| formula | method | remark | static dielectric constant |
|---|---|---|---|
| amorphous (Ta₂O₅)₀.₃₂₆(Al₂O₃)₀.₁₈₉(HfO₂)₀.₃₃₃(ZrO₂)₀.₁₅₂ | ML-r²SCAN | a learned potential made the glass | 16 |
| amorphous ZnO–In₂O₃–Ga₂O₃ (91.9 mol% ZnO, 4.9 mol% In₂O₃, 3.2 mol% Ga₂O₃) | ML-r²SCAN | a learned potential made the glass | 13 |
| amorphous (Al₂O₃)₀.₂₅₂(SiO₂)₀.₄₃₄(B₂O₃)₀.₁₄₇(ZrO₂)₀.₁₆₈ | ML-r²SCAN | a learned potential made the glass | 6.5 |
| amorphous (Ta₂O₅)₀.₃₁(GeO₂)₀.₅₉₂(Nb₂O₅)₀.₀₉₉ | ML-r²SCAN | a learned potential made the glass | 12 |